Estimated by a model fitted to DFT

polar orthorhombic HfO2 in Pca21, Mg_Hf substitution next to Ni replacing a Hf atom by estimated HSE06 => binding energy (Fermi level at the conduction band's bottom) -0.64 eV
β-Ga2O3, Hf on Ga's site next to interstitial Cu by estimated HSE06 => binding energy of the neutral pair 0.9 eV
4H-SiC in P63mc, single N interstitial and the Be-on-C substitution on neighbouring sites by ML-predicted HSE06 => complex binding energy, Be_C(+1) + N_i(+2) → Be_C–N_i(+3) 3.83 eV